A fitted model's guesses for possibly hypothetical materials (not simulated directly)

[ML-r2SCAN+rVV10] amorphous Ti51La29Ge13Ba7 oxide (remark: a learned potential made the glass): mass per unit volume = 4.9 g/cc
[ML-r2SCAN with HSE06 band edges] osmium dioxide/AlGaN₂ (000-1) interface (remark: this method failed a lab check): Schottky barrier height for electrons = 2.9 eV
[ML-DFT-PBEsol] IrVTa₂(211) surface in Fm-3m: work function φ = 4.1 eV
[ML-r2SCAN+rVV10] melt-quenched amorphous Sn₀.₆₆Zn₀.₂Ga₀.₁₄O₁.₇₃ (remark: a learned potential made the glass): elastic modulus = 124 GPa
[ML-DFT-r2SCAN] Pd2AgZn5 in I4/mmm: bulk modulus = 131 GPa
[ML-DFT-r2SCAN] YIn11N12 in P3m1, (01-12) surface: work function φ = 4.6 eV
[ML-DFT-HSE06] IrGdK₅IO₁₁ in P4/m: predicted VBM–CBM gap = 1.6 eV
[an ML model of a dielectric-dependent hybrid+SOC] β-Al1.25Ga0.75O3/β-In2O3 on β-Al1.25Ga0.75O3(001) (remark: this method failed a lab check): CBM of β-In₂O₃ relative to β-Al₁.₂₅Ga₀.₇₅O₃ = -2.6 eV
[ML-r2SCAN with hybrid band edges] 4H-SiC channel with an a-Ru₀.₇Ga₀.₃O₁.₈₅ dielectric (remark: a learned potential made the glass; this method failed a lab check): conduction band offset (Ru₀.₇Ga₀.₃O₁.₈₅ minus 4H-SiC) = -0.3 eV
[ML-r2SCAN+rVV10] iron trigallide (001) [P4₂/mnm]/copper aluminum diselenide (101) [I-42d] interface (remark: this method failed a lab check): W_sep = 1.3 J/m2
[ML-DFT-HSE06] InMo(CeO3)2 in C2/c: predicted VBM–CBM gap = 1.1 eV
[ML-DFT-r2SCAN] Rh₅Ti₁₅Ta₁₈ in C2/m: predicted VBM–CBM gap = 0.0 eV